Estimated by a model fitted to DFT

Q: What does ML-r2SCAN+rVV10 give for ScB12(100) [Fm-3m]/NiSi3P4(100) [I-42m] (remark: this method failed a lab check: work of separation)?
A: The W_sep is 2.4 J m-2.

Q: What does ML-r2SCAN+rVV10 give for RuB2(001) [Pmmn]/CuI(100) [F-43m] (remark: this method failed a lab check: work of separation)?
A: The W_sep is 1.7 J m-2.

Q: What does ML-r2SCAN+rVV10 give for Al(111) on Si-ended W5Si3(110) (W5Si3 structure) (remark: this method has passed no lab check, and failed one on pairs that react)?
A: The W_sep is 2.1 J m-2.

Q: What does ML-r2SCAN+rVV10 give for P63/mcm Hf5Si3(0001) on P63/mmc Cr2AlC(0001)?
A: The W_sep is 4.9 J m-2.

Task: estimate the ML-r2SCAN+rVV10 result for P63/mmc Mg(10-11) on I-42d AgAlTe2(101) (remark: this method failed a lab check: work of separation).
Answer: W_sep 1.1 J m-2

Task: estimate the ML-r2SCAN+rVV10 result for P4/mmm CuAu(001) on P63/mmc WB2(10-12).
Answer: W_sep 3.8 J m-2

Task: estimate the ML-r2SCAN+rVV10 result for MgAg(111) [Pm-3m]/Ca4As2O(101) [I4/mmm] (remark: this method failed a lab check: work of separation).
Answer: W_sep 1.3 J m-2

Task: estimate the ML-r2SCAN+rVV10 result for Ta3B2(110) [P4/mbm]/CaO(100) [Fm-3m] (remark: this method failed a lab check: work of separation).
Answer: W_sep 1.5 J m-2

Q: What does ML-r2SCAN+rVV10 give for LaTaO4(001) [P2_1/c]/AgCl(110) [Fm-3m]?
A: The W_sep is 1 J m-2.

Task: estimate the ML-r2SCAN+rVV10 result for TmIn3(111) [Pm-3m]/As2S3(010) [P2_1/c] (remark: this method failed a lab check: work of separation).
Answer: W_sep 0.8 J m-2

Task: estimate the ML-r2SCAN+rVV10 result for Sr3SnO(100) [Pm-3m]/Cs2S(100) [Pnma] (remark: this method failed a lab check: work of separation).
Answer: W_sep 0.5 J m-2

Task: estimate the ML-r2SCAN+rVV10 result for the interface between Sr(001) and SiC(10−10) (4H type) (remark: this method failed its lab check).
Answer: W_sep 2.2 J m-2

Q: What does ML-r2SCAN+rVV10 give for Fm-3m Al(100) on R-3 ZnTiO3(0001) (remark: this method failed a lab check: work of separation)?
A: The W_sep is 1.1 J m-2.

Task: estimate the ML-r2SCAN+rVV10 result for Fm-3m LaMg3(111) on R-3m NaRhO2(10-14) (remark: this method failed a lab check: work of separation).
Answer: W_sep 2.4 J m-2

Task: estimate the ML-r2SCAN+rVV10 result for Fm-3m YB12(100) on P-3m1 AgScSe2(10-14) (remark: this method failed a lab check: work of separation).
Answer: W_sep 1.1 J m-2

Task: estimate the ML-r2SCAN+rVV10 result for ThTe(110) [Pm-3m]/CuGaSe2(110) [I-42d] (remark: this method failed a lab check: work of separation).
Answer: W_sep 1.5 J m-2